Estimated by a model fitted to DFT

| Crystal | Method | Remark | Work of separation [J m-2] |
|---|---|---|---|
| P63/mmc Cd(10-10) on C2/m Ni3Sn4(001) | ML-estimated r2SCAN+rVV10 | - | 1.52 |
| W(100) [Im-3m] covered by Mo3Ge(100) [Pm-3n] | ML-estimated r2SCAN+rVV10 | - | 5.52 |
| LuRh2(100) [Fd-3m] covered by Ni(111) [Fm-3m] | ML-estimated r2SCAN+rVV10 | - | 3.53 |
| Nb3Au(100) [Pm-3n] covered by Mn2Au(001) [I4/mmm] | ML-estimated r2SCAN+rVV10 | - | 3.68 |
| Ag2BaSnS4(001) [I222] covered by YbPd(110) [Pm-3m] | ML-estimated r2SCAN+rVV10 | this method failed a lab check: work of separation | 1.61 |
| Nb3Se4(10-10) [P6_3/m] covered by PtTe(0001) [R-3m] | ML-estimated r2SCAN+rVV10 | - | 1 |
| P4/mbm Hf3Si2(100) on Cmcm Fe3Al2Si4(010) | ML-estimated r2SCAN+rVV10 | - | 3.81 |
| LaRu2(111) [Fd-3m] covered by Co2MnAl(100) [Fm-3m] | ML-estimated r2SCAN+rVV10 | - | 3.21 |